* non-crystalline Ge₅₀Se₂₄S₂₆: ML-r2SCAN+rVV10 (remark: a learned potential made the glass) formation energy per atom (E_form) -0.14 eV/atom
* InMnRu₂(1 1 0) surface (space group Fm3̄m): ML-r²SCAN γ_surf 2.02 J m⁻²
* Au3Ag2 (space group I4/mmm): ML-r2SCAN+rVV10, from the Fermi surface average plasma frequency 8.27 eV
* amorphous Mg65Si31Y4 oxynitride with 30% N: ML-r2SCAN with HSE06's shift (remark: a learned potential made the glass; this method failed a lab check) predicted E_g (Tauc) 4.30 eV
* non-crystalline Ge₂₂Sb₂₂Te₂₁Se₃₅: ML-r²SCAN (remark: a learned potential made the glass) DC dielectric constant 26.3
* TiS₂/MoSSe monolayer (S side down) junction: ML-r2SCAN+rVV10 unrelaxed separation energy per unit area 0.29 J m⁻²
* Zn(0001) on SiC(10−10) (4H structure): ML-r2SCAN+rVV10 with HSE06 band edges n-type barrier height 1.64 eV
* C₂FeMnZr₆ (space group I4/mmm): ML-PBEsol predicted band gap E_g 0.00 eV